crystal  method  remark  density [g/cm³]
amorphous Ge28As45Sb12Te15  ML-r2SCAN+rVV10  a learned potential made the glass  5.32
amorphous Zn54Ag36Ga7Ge3 oxide  ML-r2SCAN+rVV10  a learned potential made the glass  6.29